Predictions of a model fitted to DFT for real and hypothetical materials (not simulated directly)

Task: estimate the ML-HSE06 + SOC result for the interface of InxGa1−xP (x = 0.5) with In0.0625Al0.9375As0.0625P0.9375 grown on GaAs(001) (remark: this method failed a lab check).
Answer: electron barrier from the first layer into the second -0.38 eV

Q: What does ML-HSE06 + SOC give for ZnO/Al0.125Ga0.875N on ZnO(0001) (remark: this method failed a lab check)?
A: The electron barrier from the first layer into the second is 0.44 eV.

Task: estimate the ML-HSE06 + SOC result for the interface of In0.25Ga0.75As0.125P0.875 with In0.6875Al0.125Ga0.1875As grown on InP(001) (remark: this method failed a lab check).
Answer: electron barrier from the first layer into the second -0.44 eV

Q: What does ML-HSE06 + SOC give for the interface of AlP with InxGa1−xP (x = 0.125) grown on Al0.125Ga0.875P(001) (remark: this method failed a lab check)?
A: The electron barrier from the first layer into the second is 0.57 eV.

Q: What does ML-HSE06 + SOC give for the interface of Al0.875Ga0.125As0.625P0.375 with AlxGa1−xAs (x = 0.5) grown on GaAs(001) (remark: this method failed a lab check)?
A: The electron barrier from the first layer into the second is 0.38 eV.

Task: estimate the ML-HSE06 + SOC result for the interface of Al0.875Ga0.125As0.1875P0.8125 with AlP grown on Al0.8125Ga0.1875As(001) (remark: this method failed a lab check).
Answer: electron barrier from the first layer into the second -0.12 eV

Q: What does ML-HSE06 + SOC give for the interface of InxAl1−xAs (x = 0.1875) with In0.5Al0.25Ga0.25N grown on GaAs(001) (remark: this method failed a lab check)?
A: The electron barrier from the first layer into the second is -0.80 eV.

Task: estimate the ML-HSE06 + SOC result for the interface of ZnS1−xTex (x = 0.5625) with InxGa1−xAs (x = 0.25) grown on InP(001) (remark: this method failed a lab check).
Answer: electron barrier from the first layer into the second -0.89 eV

Task: estimate the ML-HSE06 + SOC result for GaP0.0625Sb0.9375/In0.625Al0.375As on GaSb(001) (remark: this method failed a lab check).
Answer: electron barrier from the first layer into the second -0.37 eV

Task: estimate the ML-HSE06 + SOC result for the interface of AlxGa1−xN (x = 0.625) with In0.125Al0.5625Ga0.3125N grown on ZnO(0001) (remark: this method failed a lab check).
Answer: electron barrier from the first layer into the second -0.42 eV

Task: estimate the ML-HSE06 + SOC result for InP/In0.875Ga0.125As0.4375P0.5625 on InP(110) (remark: this method failed a lab check).
Answer: electron barrier from the first layer into the second -0.17 eV

Task: estimate the ML-HSE06 + SOC result for the interface of MgSe with In0.5625Al0.0625Ga0.375As grown on InP(001) (remark: this method failed a lab check).
Answer: electron barrier from the first layer into the second -1.00 eV

Task: estimate the ML-HSE06 + SOC result for Al0.3125Ga0.6875As/In0.4375Ga0.5625P on GaAs(110) (remark: this method failed a lab check).
Answer: electron barrier from the first layer into the second -0.07 eV

Task: estimate the ML-HSE06 + SOC result for the interface of InxGa1−xAs (x = 0.125) with In0.1875Al0.8125As0.9375P0.0625 grown on In0.25Ga0.75As(110) (remark: this method failed a lab check).
Answer: electron barrier from the first layer into the second 0.57 eV

Task: estimate the ML-HSE06 + SOC result for In0.5625Ga0.4375P/In0.0625Al0.9375As0.625P0.375 on In0.1875Ga0.8125As(110) (remark: this method failed a lab check).
Answer: electron barrier from the first layer into the second 0.09 eV

Task: estimate the ML-HSE06 + SOC result for the interface of InxAl1−xAs (x = 0.1875) with In0.3125Al0.5625Ga0.125As0.4375Sb0.5625 grown on AlAs0.25Sb0.75(001) (remark: this method failed a lab check).
Answer: electron barrier from the first layer into the second 0.16 eV